Values estimated by a neural network for real and hypothetical materials (not first-principles results).

barium zirconium sulfide (BaZrS3) in Pnma, chlorine incorporated on the sulfur sublattice by ML-r2SCAN+rVV10 with HSE06 band edges (remark: further charges may be stable) → transition level above valence band (+1/0) 1.78 eV
interface of NaSbO3 with PbTi0.75Hf0.25O3, coherently strained to (001)-oriented KTa0.75Nb0.25O3 by an ML model of a dielectric-dependent hybrid + spin-orbit coupling (remark: this method failed a lab check) → hole barrier from the first layer into the second -1.61 eV